ML estimates for materials that may not exist (not first-principles results).

[ML-r²SCAN] NdRu4P12 skutterudite: energy of formation including the spin-orbit interaction = -0.76 eV atom⁻¹
[ML-r²SCAN] TlCaHfF7 (Cmcm): energy of formation including the spin-orbit interaction = -3.72 eV atom⁻¹
[ML-r²SCAN] La2LuTaO7 (Imma): energy of formation including the spin-orbit interaction = -3.68 eV atom⁻¹
[ML-r2SCAN+rVV10] TbSb3Te6 (P21/m): energy of formation including the spin-orbit interaction = -0.48 eV atom⁻¹